Predictions of a model fitted to DFT for real and hypothetical materials (not calculations)

Calculations on C1 F1 N1 S1 Sn1 (Pnma) with ML-r2SCAN+rVV10 shifted to the HSE06 gap yield a refractive index n (λ = 589 nm) of 2.17.

With ML-r2SCAN+rVV10 shifted to the HSE06 gap, we obtain for Rb3 S6 Sc2 U1 (C2/m) a refractive index n (λ = 589 nm) of 1.98.

Calculations on Au1 Br2 Rb1 (R-3m) with ML-r2SCAN+rVV10 shifted to the HSE06 gap yield a refractive index n (λ = 589 nm) of 1.71.

With ML-r2SCAN shifted to the HSE06 gap, we obtain for Li1 Na3 Nb2 O8 Rb2 (R3) a refractive index n (λ = 589 nm) of 1.73.

With ML-r2SCAN shifted to the HSE06 gap, we obtain for Ca4Ti2Sn3Ru3O17 (I-4) a refractive index n (λ = 589 nm) of 2.76.

Calculations on C2 Na1 O6 V1 (R-3) with ML-r2SCAN+U shifted to the HSE06 gap yield a refractive index n (λ = 589 nm) of 1.78.

With ML-r2SCAN shifted to the HSE06 gap, we obtain for B2 Ga1 In1 O6 (C2) a refractive index n (λ = 589 nm) of 1.79.

With ML-r2SCAN+rVV10 shifted to the HSE06 gap, we obtain for CsRbHBr3 (Cmcm) a refractive index n (λ = 589 nm) of 1.68.

With ML-r2SCAN+rVV10 shifted to the HSE06 gap, we obtain for Pb1 Se3 Te1 (P21/c) a refractive index n (λ = 589 nm) of 4.63.

Calculations on H22 Mg1 N4 O8 P16 (P-1) with ML-r2SCAN+rVV10 shifted to the HSE06 gap yield a refractive index n (λ = 589 nm) of 1.88.

Calculations on O13 Sn1 Te3 Th2 (P-1) with ML-r2SCAN shifted to the HSE06 gap yield a refractive index n (λ = 589 nm) of 2.14.

Calculations on Ac1 Ca1 I1 O6 (P312) with ML-r2SCAN shifted to the HSE06 gap yield a refractive index n (λ = 589 nm) of 1.83.